# Machine-learning estimates for real and hypothetical materials (not simulated directly)

Calculations on K3ScU2S6 (Pbca) with ML-r2SCAN+rVV10 yield a hole mass of 4 m_e.
With ML-r2SCAN+rVV10, we obtain for NaW$_3$Br$_6$N$_2$O$_5$ (Pna2$_1$) a hole mass of 4 m_e.
Calculations on ErBi$_2$FeO$_6$ (R3) with ML-r2SCAN+U yield a hole mass of 5 m_e.
With ML-r2SCAN+U, we obtain for LaMgF$_5$ (C2/c) a hole mass of 7 m_e.
Calculations on N$_{10}$H$_{20}$MnO$_{12}$ (P-1) with ML-r2SCAN+U+rVV10 yield a hole mass of 14 m_e.
Calculations on LiKMg$_3$O$_4$ (Cm) with ML-DFT (r2SCAN) yield a hole mass of 4 m_e.
With ML-DFT (r2SCAN), we obtain for K$_2$Ni(SO$_4$)$_2$ (P2$_1$2$_1$2$_1$) a hole mass of 18 m_e.
With ML-r2SCAN+rVV10, we obtain for KAgAl$_2$Cl$_8$ (P-42$_1$m) a hole mass of 9 m_e.
Calculations on Cd3Ga2(SeO3)6 (P21/c) with ML-DFT (r2SCAN) yield a hole mass of 11 m_e.
With ML-DFT (r2SCAN), we obtain for RbNa$_2$NbO$_4$ (P2$_1$/m) a hole mass of 7 m_e.
With ML-DFT (r2SCAN), we obtain for Sr$_5$NpAs$_5$ (C2) a hole mass of 1.9 m_e.
Calculations on Ra$_3$LaBiTe$_4$Pt$_3$O$_{20}$ (P-1) with ML-DFT (r2SCAN) yield a hole mass of 4 m_e.
With ML-HSE06 with spin-orbit coupling where it matters, averaged at 300 K, over all directions, we obtain for ordered Ge$_{0.5}$Si$_{0.5}$P (P3m1) a mean hole mass in HSE06 of 0.4 mₑ.
Calculations on Gd(SeH)$_2$Br (P2$_1$/m) with ML-r2SCAN+rVV10 yield a hole mass of 0.8 m_e.
Calculations on RaSrCl$_4$ (R-3m) with ML-r2SCAN+rVV10 yield a hole mass of 2.2 m_e.
With ML-r2SCAN+rVV10, we obtain for monoclinic Mg1 O6 Sr2 U1 (P2₁/c) a hole mass of 3 m_e.